Approximate values from a learned model.

We ran ML-DD-r2SCANH with spin-orbit coupling on Cd3Te2O [#156] and found that its excess of the least direct gap over the band gap by DD-r2SCANH is 0.01 eV.